Estimated by a model fitted to DFT

ML-predicted HSE06 predicts that migration of interstitial Sn in ZnTe [F-43m] (zinc-blende, charge 0) has a diffusion barrier of 0.81 eV.
surrogate r2SCAN gives Cr on interstitial sites, q = -1 in SiGe (ordered zinc-blende) a migration barrier of 0.73 eV.
estimated r2SCAN gives interstitial B diffusion in HfO2 [P21/c] (monoclinic, charge -1) an energy barrier for diffusion (excluding formation) of 1.62 eV.
ML-estimated r2SCAN predicts that Sb_int carrying total charge 0 in AlAs (zinc-blende) has a migration barrier of 0.92 eV.
surrogate HSE06 predicts that diffusing K interstitials [+1] in SnO2 (rutile) has a diffusion barrier of 0.49 eV.
ML-predicted r2SCAN predicts that the +3 state of the P_N–V_N complex in wurtzite AlN has an energy barrier for diffusion (excluding formation) of 3.11 eV.
ML-DFT-r2SCAN predicts that diffusion of Si-site vanadium via Si vacancies in diamond-cubic Si (doubly positive) has a migration barrier of 1.88 eV.
surrogate DFT-r2SCAN predicts that diffusion of interstitial vanadium in tetragonal SnO [P4/nmm, No. 129] (doubly positive) has a migration barrier of 0.94 eV.